Machine-learning estimates, not calculations

We ran ML-predicted r²SCAN+rVV10 on P42/mnm MoO2(100) on Pnna SnWO4(010) (remark: this method failed a lab check: work of separation) and found that its work of separation (WoS) is 0.5 J m-2.
When Ir (110) on top of PrMg (100) is calculated with ML-predicted r²SCAN+rVV10, the work of separation (WoS) is 4.8 J m-2.
We ran ML-predicted r²SCAN+rVV10 on Ti2InN (0001) on top of TaN (10-11) [P-6m2] and found that its work of separation (WoS) is 4.5 J m-2.
When YbPd (111) on top of LaZn (111) is calculated with ML-predicted r²SCAN+rVV10, the work of separation (WoS) is 3 J m-2.
When Nb3Te4 (10-10) on top of CdF2 (110) is calculated with ML-predicted r²SCAN+rVV10 (remark: this method failed a lab check: work of separation), the work of separation (WoS) is 1.3 J m-2.
When Ba3SnO (100) on top of TmOI (001) is calculated with ML-predicted r²SCAN+rVV10 (remark: this method failed a lab check: work of separation), the work of separation (WoS) is 0.9 J m-2.
When Be (10-11) on top of PrMg (100) is calculated with ML-predicted r²SCAN+rVV10, the work of separation (WoS) is 2.3 J m-2.
When Nb2GaC (0001) on top of ScAl3 (111) is calculated with ML-predicted r²SCAN+rVV10, the work of separation (WoS) is 3.7 J m-2.
When BiI3 (01-12) on top of AlP (110) is calculated with ML-predicted r²SCAN+rVV10, the work of separation (WoS) is 0.4 J m-2.
When Sr2Si (001) on top of BiO2 (100) is calculated with ML-predicted r²SCAN+rVV10, the work of separation (WoS) is 2.8 J m-2.
We ran ML-predicted r²SCAN+rVV10 on LaSn3 (110) on top of SiC2N4 (100) (remark: this method failed a lab check: work of separation) and found that its work of separation (WoS) is 1 J m-2.
When α-W (110) on top of BaTe3 (100) is calculated with ML-predicted r²SCAN+rVV10 (remark: this method failed a lab check: work of separation), the work of separation (WoS) is 2.7 J m-2.
We ran ML-predicted r²SCAN+rVV10 on Pm-3m ScPt3(100) on P4132 Ta3Al2C(110) and found that its work of separation (WoS) is 4.8 J m-2.
When NiB (110) on top of In (001) is calculated with ML-predicted r²SCAN+rVV10, the work of separation (WoS) is 2.2 J m-2.
We ran ML-predicted r²SCAN+rVV10 on Pd3Sn (111) on top of Hf (0001) and found that its work of separation (WoS) is 4.1 J m-2.
When ZrPtGe (101) on top of Fe3Al (111) is calculated with ML-predicted r²SCAN+rVV10, the work of separation (WoS) is 3.5 J m-2.